Approximate values from a learned model for possibly hypothetical materials (not calculations)

With ML-r2SCAN+rVV10, we obtain for the Nd2O3(0001)/WS2(0001) interface a shortest interfacial contact distance of 2.97 Å.
Calculations on Cmc21 MoP2(010) on P4/nmm BaHI(001) with ML-r2SCAN+rVV10 yield a shortest interfacial contact distance of 3.27 Å.
Calculations on the rhombohedral LaAlO3(11-20)/SrGa4(112) interface with ML-r2SCAN+rVV10 yield a shortest interfacial contact distance of 2.01 Å.
Calculations on the Rh(110)/PdGe(011) interface with ML-r2SCAN+rVV10 yield a shortest interfacial contact distance of 2.37 Å.
With ML-r2SCAN+rVV10, we obtain for the Ba3As14(010)/BaAgSb(10-10) interface a shortest interfacial contact distance of 2.57 Å.
Calculations on the RbAlF4(001)/Ta(100) interface with ML-r2SCAN+rVV10 yield a shortest interfacial contact distance of 3.49 Å.
With ML-r2SCAN+rVV10, we obtain for the CoGe2(201)/BaMg2Bi2(10-11) interface a shortest interfacial contact distance of 2.57 Å.
Calculations on the LiF(100)/YIr2(111) interface, fit 3 with ML-r2SCAN+rVV10 yield a shortest interfacial contact distance of 2.24 Å.
Calculations on C2/c GdNbO4(010) on Fd-3m Si(100) with ML-r2SCAN+rVV10 yield a shortest interfacial contact distance of 1.73 Å.
Calculations on the CuGaO2(01-12)/RuAl2(111) interface, fit 2 with ML-r2SCAN+rVV10 yield a shortest interfacial contact distance of 1.86 Å.
With ML-r2SCAN+rVV10, we obtain for the Er(10-10)/ScAl3(111) interface a shortest interfacial contact distance of 2.87 Å.
Calculations on the Ir(111)/trigonal Si3N4(10-10) interface with ML-r2SCAN+rVV10 yield a shortest interfacial contact distance of 2.03 Å.
With ML-r2SCAN+rVV10, we obtain for the Cd(0001)/AlInN2(100) [wurtzite (11-20)] interface a shortest interfacial contact distance of 2.25 Å.
With ML-r2SCAN+rVV10, we obtain for the MgF2(100)/cubic PbTiO3(110) interface a shortest interfacial contact distance of 1.98 Å.
Calculations on the CaSe(100)/zinc-blende ScP(110) interface with ML-r2SCAN+rVV10 yield a shortest interfacial contact distance of 2.71 Å.
Calculations on the YPd3(111)/Te(10-10) interface, fit 2 with ML-r2SCAN+rVV10 yield a shortest interfacial contact distance of 2.57 Å.